Estimates from a network trained on simulations for materials that may not exist (not first-principles results)

Calculations on a (01-15)-oriented Ca2TbAu2As2 surface [No. 166] with ML-r2SCAN meta-GGA yield a surface energy of 0.59 J/m².
With ML-r2SCAN+rVV10, we obtain for Ba3P4(010) covered by ZrW2(111) (remark: this method failed a lab check) a work of separation of 2.85 J/m².
Calculations on V3CrCoB4 [No. 8] with ML-r2SCAN meta-GGA yield a shear modulus of 218 GPa.
Calculations on the AlxGa1−xP (x = 0.8125)–Al0.25Ga0.75As0.9375P0.0625 heterointerface, strained to GaAs0.6875P0.3125 (001) with ML-HSE06 + spin-orbit coupling (remark: this method failed a lab check) yield an electron barrier from the first layer into the second of 0.53 eV.
With ML-HSE06 hybrid DFT, we obtain for Ho on Hg's site in Hg6TiO8 [P-3] (remark: further charges may be stable; 4f levels left out) a transition level above valence band (+1/0) of 1.98 eV.
With ML-HSE06 hybrid DFT, we obtain for a substitutional As impurity at the Te site in IrSbTe [No. 198] (remark: further charges may be stable) a transition level above valence band (0/-1) of 0.00 eV.
Calculations on Nd7O5(SeO3)4Cl3 [P-1] with ML-r2SCAN meta-GGA yield a mean electron effective mass of 3.3 electron masses.
With an ML model of the study of adsorption in HSE06 (starting from r2SCAN's structures), we obtain for a (001)-oriented Sr2InO3Cl surface [No. 129] an adsorption energy of F by HSE06 of 2.01 eV.
With ML-r2SCAN meta-GGA, we obtain for a-Al2O3 covered by NiPd, with 7 interfacial O atoms per nm² (remark: a learned potential made the glass) a unrelaxed work of separation of 1.91 J/m².
Calculations on Ta2Ni(101)/Cu2HgSiTe4(001) with ML-r2SCAN+rVV10 with HSE06 band edges (remark: this method failed a lab check) yield an electron barrier of 0.46 eV.
Calculations on the (20-21) surface of W3O2S4 [P-6m2] (from the bulk band edges) with ML-HSE06 hybrid DFT yield an ionization potential of 5.42 eV.
With ML-r2SCAN and r2SCAN+rVV10, we obtain for TlLaS2 [No. 166] an electronic permittivity of 6.39.